compound, space group, method, total (electronic + ionic) dielectric constant
orthorhombic InLiTeS, "I2₁2₁2₁, orthorhombic", ML-HSEsol, 8.4